Q: What does ML-r2SCAN+rVV10 give for MgBr$_{2}$ (0001) covered by BaO (100) (remark: this method failed a lab check)?
A: The work of separation is 0.2 J/m².

Task: estimate the ML-HSE06+SOC result for a Ga$_{0.8125}$In$_{0.1875}$Sb/In$_{0.125}$Al$_{0.625}$Ga$_{0.25}$As$_{0.4375}$Sb$_{0.5625}$ heterostructure, strained to GaSb (001) (remark: this method failed a lab check).
Answer: electron barrier from the first layer into the second 0.3 eV

Task: estimate the ML-r2SCAN result for amorphous H-Lu-N-O (21 at.% Lu, 15 at.% N and 10 at.% O, balance H, mass density 1.978 g cm⁻³) (remark: a learned potential made the glass).
Answer: static dielectric constant 11

Task: estimate the ML-r2SCAN+rVV10 result for melt-quenched amorphous Zr0.56W0.44OxNy (N/(N+O) = 0.17) (remark: a learned potential made the glass).
Answer: density 6.2 g/cm³